Estimates for ideal, clean interfaces

ML-predicted r²SCAN+rVV10 run on C2/m TaAs2(20-1) on I4/mmm Na4OI2(001) (remark: this method failed a lab check: work of separation) finished: separation work = 0.32 J/m²
ML-predicted r²SCAN+rVV10 run on AgAlS2(101)/CaF2(110) interface finished: separation work = 0.73 J/m²
ML-predicted r²SCAN+rVV10 run on MnIr(101)/ScRh3(100) interface finished: separation work = 4.62 J/m²
ML-predicted r²SCAN+rVV10 run on Pnma GeSe(100) on R-3m SmSI(0001) finished: separation work = 0.21 J/m²
ML-predicted r²SCAN+rVV10 run on FeB(110)/ScAl3(100) interface finished: separation work = 2.85 J/m²
ML-predicted r²SCAN+rVV10 run on Fm-3m Pd(111) on P212121 Ag2GeO3(001) (remark: this method failed a lab check: work of separation) finished: separation work = 2.02 J/m²
ML-predicted r²SCAN+rVV10 run on P-6m2 LiPd(10-11) on P63/mmc NiSb(10-11) finished: separation work = 2.19 J/m²
ML-predicted r²SCAN+rVV10 run on Si3Ge(110) [diamond structure (100)]/ZrOS(100) interface finished: separation work = 2.11 J/m²
ML-predicted r²SCAN+rVV10 run on β-W(111)/TlBiS2(0001) interface (remark: this method failed a lab check: work of separation) finished: separation work = 1.25 J/m²
ML-predicted r²SCAN+rVV10 run on Zr5Si3(10-10)/NbIr3(110) interface finished: separation work = 5.77 J/m²
ML-predicted r²SCAN+rVV10 run on TiH2(112)/HfIr3(100) interface finished: separation work = 4.04 J/m²
ML-predicted r²SCAN+rVV10 run on Pt2Si(101)/TbPO4(100) interface (remark: this method failed a lab check: work of separation) finished: separation work = 0.69 J/m²
ML-predicted r²SCAN+rVV10 run on I4/mcm TiSb2(110) on Fm-3m NaCl(100) (remark: this method failed a lab check: work of separation) finished: separation work = 0.25 J/m²
ML-predicted r²SCAN+rVV10 run on ThP(100)/LaAsTe(100) interface (remark: this method failed a lab check: work of separation) finished: separation work = 0.94 J/m²
ML-predicted r²SCAN+rVV10 run on PbI2(0001) [4H polytype]/Al5C3N(0001) interface finished: separation work = 0.27 J/m²
ML-predicted r²SCAN+rVV10 run on R-3c Ni3C(11-23) on I4/mmm Ba4Sb2O(001) (remark: this method failed a lab check: work of separation) finished: separation work = 1.54 J/m²
ML-predicted r²SCAN+rVV10 run on Fm-3m Co(110) on Ia-3 AgSbF6(110) (remark: this method failed a lab check: work of separation) finished: separation work = 1.96 J/m²
ML-predicted r²SCAN+rVV10 run on MnPd(110)/BeS(111)B interface (remark: this method failed a lab check: work of separation) finished: separation work = 1.22 J/m²
ML-predicted r²SCAN+rVV10 run on HfSiO4(100)/ScAl3C3(0001) interface finished: separation work = 1.79 J/m²
ML-predicted r²SCAN+rVV10 run on Ni3P(110)/CdZnTe2(100) [zincblende (110)] interface (remark: this method failed a lab check: work of separation) finished: separation work = 1.01 J/m²
ML-predicted r²SCAN+rVV10 run on I4/mmm K2UO4(001) on Fd-3m Si(100) finished: separation work = 0.33 J/m²
ML-predicted r²SCAN+rVV10 run on P4/mbm Nb3Si2(100) on Pm-3m CoGa(110) finished: separation work = 3.35 J/m²
ML-predicted r²SCAN+rVV10 run on Al(111) coating on TiSi2(001) (C49 type) (remark: this method has passed no lab check, and failed one on pairs that react) finished: ideal work of separation (W_sep) = 2.08 J/m²
ML-predicted r²SCAN+rVV10 run on P21/m MoTe2(001) on Pm-3m TbZn(100) finished: separation work = 1.93 J/m²
ML-predicted r²SCAN+rVV10 run on NbIr3(110)/Ta4AlC3(0001) interface finished: separation work = 6.25 J/m²
ML-predicted r²SCAN+rVV10 run on Cu2CdSiTe4(001)/TiPtGe(100) interface finished: separation work = 1.55 J/m²
ML-predicted r²SCAN+rVV10 run on HfMo2(110)/TmAu(110) interface finished: separation work = 3.21 J/m²
ML-predicted r²SCAN+rVV10 run on TaO2(100)/Li2PdO2(001) interface (remark: this method failed a lab check: work of separation) finished: separation work = 1.56 J/m²
ML-predicted r²SCAN+rVV10 run on TmAu(100)/NdGa2(0001) interface finished: separation work = 2.84 J/m²
ML-predicted r²SCAN+rVV10 run on W5Si3(100)/CrB(111) interface finished: separation work = 3.04 J/m²
ML-predicted r²SCAN+rVV10 run on Pm-3m HoRh(111) on R-3m PtCoO2(0001) finished: separation work = 5.07 J/m²
ML-predicted r²SCAN+rVV10 run on BaPd(111)/WC(11-20) interface finished: separation work = 2.56 J/m²